Estimated by a model fitted to DFT

According to ML-predicted HSE06 hybrid DFT, the (Beᵢ + Kᵢ) complex in monoclinic hafnium(IV) oxide (space group P2₁/c, no. 14) (remark: shallow levels aren't counted) has a charge-state transition level (+/3+) referenced to the VBM of 4.07 eV. According to ML-predicted HSE06 hybrid DFT, the (Br_C + Ti_Si) complex in 4H-carborundum (remark: shallow levels aren't counted) has a charge-state transition level (0/+) referenced to the VBM of 2.6 eV.